Ag85P15 metallic glass
functional: ML-r²SCAN with HSE06's shift
remark: a learned potential made the glass; this method failed a lab check
estimated optical gap E_opt from Tauc extrapolation: 1.85 eV

amorphous Sn72As16Zr12 oxide
functional: ML-r²SCAN with HSE06's shift
remark: a learned potential made the glass; this method failed a lab check
estimated optical gap E_opt from Tauc extrapolation: 2.84 eV

amorphous P39As30Te31
functional: ML-r²SCAN with HSE06's shift
remark: a learned potential made the glass; this method failed a lab check
estimated optical gap E_opt from Tauc extrapolation: 0.59 eV

a-Zr0.55Si0.36La0.09O1.955
functional: ML-r²SCAN with HSE06's shift
remark: a learned potential made the glass; this method failed a lab check
estimated optical gap E_opt from Tauc extrapolation: 5.46 eV

amorphous Sb30Ga18Ge18Se34
functional: ML-r²SCAN with HSE06's shift
remark: a learned potential made the glass; this method failed a lab check
estimated optical gap E_opt from Tauc extrapolation: 0.52 eV

a-Se25Sn33Sr38Te4
functional: ML-r²SCAN with HSE06's shift
remark: a learned potential made the glass; this method failed a lab check
estimated optical gap E_opt from Tauc extrapolation: 1.28 eV

a-As17Te73W10
functional: ML-r²SCAN with HSE06's shift
remark: a learned potential made the glass; this method failed a lab check
estimated optical gap E_opt from Tauc extrapolation: 0.72 eV

amorphous Al65Si35 oxynitride with 83% N
functional: ML-r²SCAN with HSE06's shift
remark: a learned potential made the glass; this method failed a lab check
estimated optical gap E_opt from Tauc extrapolation: 4.36 eV

amorphous Hf56Sc44 oxynitride with 51% N
functional: ML-r²SCAN with HSE06's shift
remark: a learned potential made the glass; this method failed a lab check
estimated optical gap E_opt from Tauc extrapolation: 3.21 eV

a-Zn0.65Ge0.19W0.11Al0.05O1.435
functional: ML-r²SCAN with HSE06's shift
remark: a learned potential made the glass; this method failed a lab check
estimated optical gap E_opt from Tauc extrapolation: 3.59 eV

a-Zr0.73Nb0.27O2.135
functional: ML-r²SCAN with HSE06's shift
remark: a learned potential made the glass; this method failed a lab check
estimated optical gap E_opt from Tauc extrapolation: 4.41 eV

a-In0.54Sn0.24Ti0.13Mg0.09O1.64
functional: ML-r²SCAN with HSE06's shift
remark: a learned potential made the glass; this method failed a lab check
estimated optical gap E_opt from Tauc extrapolation: 2.80 eV